Estimates, from a fitted model

# ML-estimated modulus of rigidity [GPa]; ML-estimated Debye characteristic temperature [K]; ML-estimated Young's modulus [GPa]; ML-estimated room-temperature thermal conductivity [W/(m K)]
BaCd(SiO3)2 | 43.6, 400, 109, 2.26
Co3AlC2 | 98, 550, 254, 10.4
SrSnMo₂N₂ | 69, 350, 175, 6.5
RhPtGa | 67, 270, 185, 13.1
Fe₀.₀₃Zn₀.₉₇ | 40.0, 330, 109, 59
Rb₄SrMo₂H₂O₁₀ | 14.6, 240, 37.6, 0.98
Zn₃Fe₂(GeO₄)₃ | 69, 550, 183, 5.1
MoRu2Al | 122, 440, 310, 22.6
Ge₂V₂O | 57, 390, 143, 4.68
FeAg₂Sn | 30.3, 220, 86, 19.3
Eu₂ZnAs₂ | 33.6, 250, 81, 1.34
PtSi₂ | 70, 360, 188, 30.1
Fe2S2O | 32.2, 340, 84, 4.72
Cd₂Sn | 16.3, 180, 43.3, 37.8
Fe₀.₉Ni₀.₁ | 68, 420, 182, 54
Ho₂Te₃ | 24.7, 190, 61, 1.36
Zr2Cr6Ta3N3O28 | 70, 480, 176, 2.93
GdFe₆Si₆ | 114, 570, 280, 6.4
Cr₄Y₂Ag₃C₃ | 58, 350, 149, 6.1
LiCdF₃ | 29.7, 360, 75, 2.58
O0.96Br0.04 | 5.9, 210, 15.3, 2.21
Se₃Tb₂ (space group No. 12) | 30.8, 230, 79, 1.47
ZrMoBe | 63, 370, 166, 21.8
YV₂B₄ | 170, 830, 402, 33.1